Machine-learning estimates, not calculations

- β-Ga2O3, Cl interstitial and the Nb-on-Ga substitution on neighbouring sites: estimated HSE06 (remark: shallow levels aren't counted) ε(+3/+2) referenced to the valence band edge 2.01 eV
- BeO [P63mc], +5 state of diffusing Ta interstitials, wurtzite: ML-r2SCAN diffusion barrier 2.77 eV
- HfO2 [Pca21], single O interstitial with the W_Hf substitutional defect as its nearest neighbour: surrogate HSE06 (remark: shallow levels aren't counted) 0/-1 charge-state transition energy above the VBM 3.44 eV
- Si3N4 [P63/m], interstitially diffusing Ge carrying total charge -2, β-phase: ML-estimated r2SCAN activation energy for migration 0.41 eV
- θ-Al2O3, Be substituting for Al in the first coordination shell of the Mg-on-Al substitution: ML-HSE06 binding energy in the neutral charge state 0.62 eV
- zinc-blende InP [F-43m], N_P substitutional defect directly beside a single Al atom replacing In: ML-predicted HSE06 binding energy of the neutral pair 0 eV
- diamond cubic Si, V_Si vacancy next to a copper interstitial: estimated HSE06 neutral complex dissociation energy 2.01 eV
- β-SiC, P_Si substitution paired with a S atom occupying a C site: ML-estimated HSE06 binding energy with pair and constituents neutral -0.18 eV
- wurtzite AlN, complex of Fe replacing an Al atom and substitutional Mg on the Al sublattice: surrogate HSE06 neutral complex dissociation energy 0.5 eV
- hexagonal BN, Ti on B's site next to a vacancy of B: estimated HSE06 (remark: shallow levels aren't counted) +1/0 level relative to the VBM 0.95 eV
- baddeleyite (ZrO2), Nb_Zr substitution beside a Mg_Zr substitution: ML-HSE06 energy released by the reaction Mg_Zr(-2) + Nb_Zr(0) → Mg_Zr–Nb_Zr(-2) 0.11 eV
- wurtzite GaN, W_Ga–V_Ga complex carrying total charge -3: ML-r2SCAN rate-limiting migration barrier 2.53 eV
- alpha-Ge, Ge vacancy paired with interstitial Cl: estimated HSE06 (remark: shallow levels aren't counted) E(0/-1) − E_VBM 0.2 eV
- GaP [F-43m], Co migration by the interstitial mechanism, zinc-blende, charge 0: ML-estimated r2SCAN migration enthalpy 0.39 eV
- rock-salt MgO, complex of arsenic substituting for oxygen and a potassium interstitial: ML-predicted HSE06 charge-neutral pair binding energy 4.18 eV
- Hf0.5Zr0.5O2 in hafnia's polar orthorhombic form, with Hf and Zr in alternate (001) planes, Sr substituting for Zr beside Na on the Zr site: ML-predicted HSE06 binding energy of the pair in charge state -1 1.11 eV